{"formula": "NbRh6Ga", "sg": "P4/mmm", "xc": "ML-DFT-r2SCAN", "shear modulus μ [GPa]": 123}
{"formula": "BaAuO2", "sg": "P63/mmc", "case": "Va_Ba^0, Ba-rich chemical potentials", "xc": "ML-DFT-r2SCAN", "E_f [eV]": 7.6}
{"formula": "ThMg5Te3Se4", "sg": "Amm2", "xc": "ML-DFT-r2SCAN", "Tr(κL)/3 of the isotopically pure material at 300 K (BTE, r2SCAN functional) [W/(m K)]": 2.5}
{"formula": "Ca2N/SiGe(001) interface", "xc": "ML-DFT-r2SCAN", "specific interface energy γi [J/m²]": -0.1}
{"formula": "ordered Sn0.75Ge0.25Se", "sg": "Pm", "case": "F_Se", "xc": "ML-r2SCAN+rVV10 with HSE06 band edges", "remark": "further charges may be stable", "(+/0) level relative to the valence band maximum [eV]": 1.0}
{"formula": "InP/Al0.5In0.5As heterojunction on GaSb(001)", "xc": "ML-HSE06 + SOC", "remark": "this method failed a lab check", "VBO (InP − In0.5Al0.5As) [eV]": -0.1}
{"formula": "R-3m NaRhO2(10-14) with a Pm-3m YMg(110) overlayer", "xc": "ML-r2SCAN+rVV10", "remark": "this method failed a lab check", "work of separation W_sep [J/m²]": 2.8}
{"formula": "ZrRhIrMg", "sg": "I-4m2", "xc": "ML-DFT-r2SCAN", "K0 [GPa]": 177}
{"formula": "CaRuSi(001)", "sg": "P4/nmm", "xc": "ML-DFT-r2SCAN", "E_surf [J/m²]": 0.4}
{"formula": "AlTi gate on amorphous HfO2, interfacial oxygen 4.5 nm⁻²", "xc": "ML-DFT-r2SCAN", "remark": "a learned potential made the glass; this method failed a lab check", "effective work function [eV]": 3.7}
{"formula": "PbSnP2S6", "sg": "P21", "xc": "ML-r2SCAN and r2SCAN+rVV10", "ion-clamped dielectric constant": 7.0}
{"formula": "Sc5Pd2As", "sg": "I4/mcm", "xc": "ML-DFT-r2SCAN", "shear modulus μ [GPa]": 28}
{"formula": "Y2BiTeO8", "sg": "Cmmm", "xc": "ML-DFT-r2SCAN", "shear modulus μ [GPa]": 70}
{"formula": "K9Mn3Al2MoO15", "sg": "P21/c", "case": "300 K", "xc": "ML-r2SCAN+U", "monoisotopic lattice thermal conductivity [W/(m K)]": 1.2}
{"formula": "GeS monolayer supported on Nb2CS2", "xc": "ML-r2SCAN+rVV10", "unrelaxed separation energy per unit area [J/m²]": 0.3}
{"formula": "CaPt5Sb", "sg": "P4/mmm", "xc": "ML-DFT-r2SCAN", "estimated band gap Eg [eV]": 0.0}
{"formula": "V8In2CuO18", "sg": "P-3m1", "xc": "ML-r2SCAN+U", "electron effective mass [m_e]": 6}
{"formula": "NaSbO3/BiInO3 heterojunction on NdGaO3(001)", "xc": "an ML model of a dielectric-dependent hybrid + SOC", "remark": "this method failed a lab check", "VBO (NaSbO3 − BiInO3) [eV]": -1.8}
{"formula": "Hf4CuSi4/3C-SiC(110) interface", "xc": "ML-r2SCAN with HSE06 band edges", "remark": "this method failed a lab check", "φBn [eV]": 0.4}
{"formula": "PbBi2O4", "sg": "C2", "xc": "ML-DFT-r2SCAN", "ε(0)": 27}
{"formula": "IrVS3", "sg": "Pnma", "xc": "ML-r2SCAN+rVV10", "estimated band gap Eg [eV]": 0.1}
{"formula": "Sr3In8Al3", "sg": "Immm", "xc": "ML-r2SCAN, from the Fermi surface", "mean plasma frequency [eV]": 4.2}
{"formula": "RbAuH4", "sg": "C2/c", "xc": "ML-DFT-r2SCAN", "hole effective mass [m_e]": 1.6}
{"formula": "CaSnTe2", "sg": "Amm2", "xc": "ML-DFT-HSE06", "ion-clamped dielectric constant": 21}